Estimated by a model fitted to DFT

crystal & space group & case & theory & result \\
\hline
monoclinic HfO$_{2}$ & - & complex formed by a B-for-Hf substitution and a Cu interstitial & estimated DFT-HSE06 & binding energy (positive if they attract) (B_Hf(-1) + Cu_i(+1) → B_Hf–Cu_i(0)) 1.7 eV \\
4H-SiC & P6$_{3}$mc, No. 186 & complex formed by a F-for-C substitution and a Ni interstitial & estimated DFT-HSE06 & binding energy (positive if they attract) (F_C(+1) + Ni_i(+1) → F_C–Ni_i(+2)) 1.18 eV \\
monoclinic ZrO$_{2}$ & P2$_{1}$/c, No. 14 & complex formed by a Ba-for-Zr substitution and a Si-for-Zr substitution & estimated DFT-HSE06 & binding energy (positive if they attract) (Ba_Zr(-2) + Si_Zr(0) → Ba_Zr–Si_Zr(-2)) 1.19 eV \\